ML-r²SCAN+rVV10 gives hexagonal PtSn(10-10) deposited on fluorite-type NiSi2(111) (remark: this method failed a lab check) a work per unit area to separate the interface into two free surfaces of 1.77 J m⁻². ML-r²SCAN+rVV10 gives trigonal Ta2C(0001) deposited on tetragonal SnO2(100), fit 2 (remark: this method failed a lab check) a work per unit area to separate the interface into two free surfaces of 4.71 J m⁻². ML-r²SCAN+rVV10 gives Cmcm Gd3NbO7(010) on C2/c SnNb2O6(100) (remark: this method failed a lab check) a work per unit area to separate the interface into two free surfaces of 1.14 J m⁻². ML-r²SCAN+rVV10 predicts that trigonal MgCl2(0001) deposited on hexagonal Ru(10-10) (remark: this method failed a lab check) has a work per unit area to separate the interface into two free surfaces of 0.51 J m⁻².